Task: estimate the ML-HSE06+SOC result for the Si1−xGex (x = 0.8125)/AlP interface, pseudomorphic on GaAs(001) (remark: this method failed a lab check).
Answer: conduction band offset Ec(AlP) − Ec(Si0.1875Ge0.8125) -0.47 eV

Task: estimate the ML-HSE06+SOC result for the In0.125Ga0.875As0.0625P0.9375/AlAs interface, pseudomorphic on GaAs(001) (remark: this method failed a lab check).
Answer: conduction band offset Ec(AlAs) − Ec(In0.125Ga0.875As0.0625P0.9375) -0.07 eV

Task: estimate the ML-HSE06+SOC result for the ZnxMg1−xS (x = 0.25)/GaAs1−xPx (x = 0.125) interface, pseudomorphic on InP(001) (remark: this method failed a lab check).
Answer: conduction band offset Ec(GaAs0.875P0.125) − Ec(Zn0.25Mg0.75S) -0.66 eV

Q: What does ML-HSE06+SOC give for the Ge1−xSnx (x = 0.09375)/Si1−xGex (x = 0.65625) interface, pseudomorphic on ZnS0.375Se0.625(110) (remark: this method failed a lab check)?
A: The conduction band offset Ec(Si0.34375Ge0.65625) − Ec(Ge0.90625Sn0.09375) is 0.16 eV.

Q: What does ML-HSE06+SOC give for In0.125Ga0.875As/ZnS0.5Se0.5 on InP(110) (remark: this method failed a lab check)?
A: The conduction band offset Ec(ZnS0.5Se0.5) − Ec(In0.125Ga0.875As) is 0.35 eV.

Task: estimate the ML-HSE06+SOC result for the AlxGa1−xN (x = 0.1875)/InxGa1−xN (x = 0.125) interface, pseudomorphic on In0.3125Al0.6875N(0001) (remark: this method failed a lab check).
Answer: conduction band offset Ec(In0.125Ga0.875N) − Ec(Al0.1875Ga0.8125N) -0.48 eV

Task: estimate the ML-HSE06+SOC result for Si0.46875Ge0.53125/Si0.6875Ge0.28125Sn0.03125 on Si0.25Ge0.75(110) (remark: this method failed a lab check).
Answer: conduction band offset Ec(Si0.6875Ge0.28125Sn0.03125) − Ec(Si0.46875Ge0.53125) -0.13 eV

Q: What does ML-HSE06+SOC give for the InxGa1−xSb (x = 0.3125)/InAs1−xPx (x = 0.375) interface, pseudomorphic on InAs(110) (remark: this method failed a lab check)?
A: The conduction band offset Ec(InAs0.625P0.375) − Ec(In0.3125Ga0.6875Sb) is -0.74 eV.

Task: estimate the ML-HSE06+SOC result for In0.25Al0.125Ga0.625As/In0.125Al0.875As0.75P0.25 on GaAs(001) (remark: this method failed a lab check).
Answer: conduction band offset Ec(In0.125Al0.875As0.75P0.25) − Ec(In0.25Al0.125Ga0.625As) 0.19 eV

Task: estimate the ML-HSE06+SOC result for the MgS/Ge1−xSnx (x = 0.0625) interface, pseudomorphic on GaAs(110) (remark: this method failed a lab check).
Answer: conduction band offset Ec(Ge0.9375Sn0.0625) − Ec(MgS) -0.64 eV

Q: What does ML-HSE06+SOC give for the InSb/AlAs interface, pseudomorphic on GaSb(001) (remark: this method failed a lab check)?
A: The conduction band offset Ec(AlAs) − Ec(InSb) is 0.02 eV.

Task: estimate the ML-HSE06+SOC result for the InP/In0.375Ga0.625As0.75Sb0.25 interface, pseudomorphic on InP(001) (remark: this method failed a lab check).
Answer: conduction band offset Ec(In0.375Ga0.625As0.75Sb0.25) − Ec(InP) -0.20 eV

Q: What does ML-HSE06+SOC give for the AlAs/In0.8125Al0.1875As0.125P0.875 interface, pseudomorphic on InP(001) (remark: this method failed a lab check)?
A: The conduction band offset Ec(In0.8125Al0.1875As0.125P0.875) − Ec(AlAs) is -0.14 eV.

Q: What does ML-HSE06+SOC give for the Si1−xGex (x = 0.0625)/Si1−xGex (x = 0.40625) interface, pseudomorphic on Si0.25Ge0.75(001) (remark: this method failed a lab check)?
A: The conduction band offset Ec(Si0.59375Ge0.40625) − Ec(Si0.9375Ge0.0625) is 0.30 eV.

Q: What does ML-HSE06+SOC give for the InxAl1−xP (x = 0.0625)/AlxGa1−xP (x = 0.125) interface, pseudomorphic on Al0.9375Ga0.0625As0.375P0.625(001) (remark: this method failed a lab check)?
A: The conduction band offset Ec(Al0.125Ga0.875P) − Ec(In0.0625Al0.9375P) is 0.34 eV.

Q: What does ML-HSE06+SOC give for GaAs/GaAs0.0625Sb0.9375 on AlAs0.25Sb0.75(001) (remark: this method failed a lab check)?
A: The conduction band offset Ec(GaAs0.0625Sb0.9375) − Ec(GaAs) is 0.66 eV.

Task: estimate the ML-HSE06+SOC result for the Si1−xSnx (x = 0.125)/Si1−xGex (x = 0.90625) interface, pseudomorphic on Si0.375Ge0.625(001) (remark: this method failed a lab check).
Answer: conduction band offset Ec(Si0.09375Ge0.90625) − Ec(Si0.875Sn0.125) 0.43 eV

Q: What does ML-HSE06+SOC give for the In0.4375Ga0.5625As0.25P0.75/In0.3125Al0.6875As0.5625Sb0.4375 interface, pseudomorphic on InP(110) (remark: this method failed a lab check)?
A: The conduction band offset Ec(In0.3125Al0.6875As0.5625Sb0.4375) − Ec(In0.4375Ga0.5625As0.25P0.75) is 0.65 eV.

Q: What does ML-HSE06+SOC give for In0.0625Al0.375Ga0.5625N/Mg0.375Zn0.625O on ZnO(0001) (remark: this method failed a lab check)?
A: The conduction band offset Ec(Mg0.375Zn0.625O) − Ec(In0.0625Al0.375Ga0.5625N) is -0.06 eV.

Task: estimate the ML-HSE06+SOC result for the Zn0.875Cd0.125S0.3125Se0.6875/Al0.125Ga0.875As0.8125P0.1875 interface, pseudomorphic on GaAs(001) (remark: this method failed a lab check).
Answer: conduction band offset Ec(Al0.125Ga0.875As0.8125P0.1875) − Ec(Zn0.875Cd0.125S0.3125Se0.6875) 0.19 eV

Q: What does ML-HSE06+SOC give for the ZnxCd1−xSe (x = 0.1875)/Al0.875Ga0.125As0.1875Sb0.8125 interface, pseudomorphic on InP(001) (remark: this method failed a lab check)?
A: The conduction band offset Ec(Al0.875Ga0.125As0.1875Sb0.8125) − Ec(Zn0.1875Cd0.8125Se) is 1.00 eV.

Task: estimate the ML-HSE06+SOC result for ZnSe0.375Te0.625/MgS0.8125Se0.125Te0.0625 on InP(110) (remark: this method failed a lab check).
Answer: conduction band offset Ec(MgS0.8125Se0.125Te0.0625) − Ec(ZnSe0.375Te0.625) 0.07 eV

Q: What does ML-HSE06+SOC give for the InxAl1−xAs (x = 0.3125)/AlxGa1−xAs (x = 0.5625) interface, pseudomorphic on GaAs(110) (remark: this method failed a lab check)?
A: The conduction band offset Ec(Al0.5625Ga0.4375As) − Ec(In0.3125Al0.6875As) is 0.23 eV.

Task: estimate the ML-HSE06+SOC result for the InxGa1−xAs (x = 0.3125)/AlxGa1−xSb (x = 0.6875) interface, pseudomorphic on InP(001) (remark: this method failed a lab check).
Answer: conduction band offset Ec(Al0.6875Ga0.3125Sb) − Ec(In0.3125Ga0.6875As) 0.84 eV